Estimates for ideal, clean interfaces

We ran ML-estimated r2SCAN+rVV10 on the TaRuSb(100)/Na₃OCl(100) interface and found that its work of separation is 1.72 J m-2.